Estimates for ideal, clean interfaces

Q: What does ML-estimated r2SCAN+rVV10 give for HfC(100) on Ti₃AlN(100)?
A: The work of separation is 2.39 J/m².

Task: estimate the ML-estimated r2SCAN+rVV10 result for WB(001) on SiO₂(100) (I4̄2d) (remark: this method failed a lab check: work of separation).
Answer: work of separation 1.93 J/m²